Y3GaS6 (space group Cmc21, no. 36), Y vacancy (V_Y) diffusion, ion charge: 3, path: the easiest / ML-r2SCAN on a learned potential's paths / migration energy: 1.4 eV
Sc6TeO12 (space group R-3), Sc migration by the vacancy mechanism, charge: 3, path: the easiest / ML-r2SCAN on a learned potential's paths / migration energy: 2.5 eV
copper indium diselenide (space group I-42d, no. 122), migration of the Cu interstitial, path: the easiest / ML-r2SCAN on a learned potential's paths / migration energy: 0.1 eV
MgBAsO5 (space group P21/c, no. 14), migration of the B interstitial, ion charge: 2, path: the easiest / ML-r2SCAN on a learned potential's paths / migration energy: 1.0 eV
RbTmS2 (space group P63/mmc, no. 194), S vacancy (V_S) diffusion, ion charge: -2, path: the easiest / ML-HSE06 on a learned potential's paths / migration energy: 1.4 eV
copper aluminum sulfide (space group I-42d, no. 122), migration of the Cu interstitial, ion charge: 1, path: the easiest / ML-HSE06 on a learned potential's paths / migration energy: 0.1 eV
CZGSe (space group I-42m, no. 121), Cu vacancy (V_Cu) diffusion, ion charge: 1, path: the easiest / ML-r2SCAN on a learned potential's paths / migration energy: 1.0 eV
B2Te2S (space group R-3m, no. 166), migration of the B interstitial, ion charge: 3, path: the easiest / ML-HSE06 on a learned potential's paths / migration energy: 0.8 eV
BiFe2O2(PO4) (space group Pnma, no. 62), Fe vacancy (V_Fe) diffusion, ion charge: 2, path: the easiest / ML-r2SCAN on a learned potential's paths / migration energy: 1.2 eV
praseodymium cuprate (space group P4/ncc, no. 130), migration of the O interstitial, ion charge: -2, path: the easiest / ML-HSE06 on a learned potential's paths / migration energy: 1.1 eV
AcMg2GaAgAsS5 (space group C2/m, no. 12), Ag vacancy (V_Ag) diffusion, ion charge: 1, path: the easiest / ML-HSE06 on a learned potential's paths / migration energy: 0.8 eV
Sr12SiGe3N2O2 (space group P63mc), O migration by the vacancy mechanism, path: the easiest / ML-r2SCAN on a learned potential's paths / migration energy: 2.7 eV
lanthanum zirconate (space group P-4m2, no. 115), La vacancy (V_La) diffusion, ion charge: 3, path: the easiest / ML-r2SCAN on a learned potential's paths / migration energy: 2.5 eV
BaMn2SbP (space group C2/c, no. 15), Mn vacancy (V_Mn) diffusion, ion charge: 2, path: the easiest / ML-HSE06 on a learned potential's paths / migration energy: 1.1 eV
Lu4Ta12O35S (space group Cm), Ta migration by the vacancy mechanism, charge: 2, path: the easiest / ML-r2SCAN on a learned potential's paths / migration energy: 3.4 eV
Sr2FeNbO6 (space group Fm-3m), Sr migration by the interstitial mechanism, charge: 2, path: the easiest / ML-r2SCAN on a learned potential's paths / migration energy: 1.2 eV